1. magnesium hydride (100) with a TiRu(110) overlayer: ML-r2SCAN+rVV10 (remark: this method failed a lab check) interfacial work of separation 2.41 J m-2
2. crystalline NiW on amorphous ZrO2: ML-r²SCAN (remark: a learned potential made the glass) work of separation with slabs frozen at the interface geometry 3.09 J m-2
3. ZnIn2SnAs4 [I-42m], interstitial F: an ML model of the study of a defect (r2SCAN+rVV10, against HSE06's band edges) (remark: further charges may be stable) E_f(defect) at EF = (EV + EC)/2 for the most favorable chemical potentials 1.06 eV
4. monoclinic Rh [C2/m, No. 12], As in dilute solid solution: ML-r2SCAN+rVV10 heat of solution ΔH_sol from the pure element -0.20 eV
5. tetragonal Ca2GeSiN4 [I-4, No. 82], In on the Si site: ML-r2SCAN with HSE06 band edges (remark: further charges may be stable) trap level Et − Ev (0/-1) 0.91 eV
6. amorphous CoNiZrTa alloy (atomic ratio Co:Ni:Zr:Ta = 50:17:17:16): ML-r²SCAN (remark: a learned potential made the glass; the modulus is about 15% above a fully relaxed glass's) tensile modulus 133 GPa
7. ScNi2Ga on ZnSe(001): ML-r2SCAN with HSE06 band edges (remark: this method failed a lab check) electron barrier height 0.60 eV
8. Mg4Ta2O9(0001) with a Hf5Si3(10-10) overlayer: ML-r2SCAN+rVV10 (remark: this method failed a lab check) interfacial work of separation 2.01 J m-2